Neural-network predictions for possibly hypothetical materials.

Crystal; Symmetry; System; Theory; Remark; Result
tetragonal MgBe3Se4 (magnesium beryllium selenide); No. 121; As_Se defect, in the growth environment that most promotes this defect; ML-r2SCAN with HSE06 band edges; further charges may be stable; defect formation energy with E_F halfway between the VBM and CBM 0.7 eV
Mg2BeO3; Imm2; -; ML-r2SCAN; -; high-frequency relative permittivity 2.9
hexagonal B11 C3 N10; No. 187; -; ML-r2SCAN; -; predicted band gap 0.3 eV
In0.3125Al0.5Ga0.1875As/Al0.6875In0.3125As heterojunction grown on InP(001); -; -; ML-HSE06 + spin-orbit coupling; this method failed a lab check; barrier height for electrons going from In0.3125Al0.5Ga0.1875As to In0.3125Al0.6875As 0.2 eV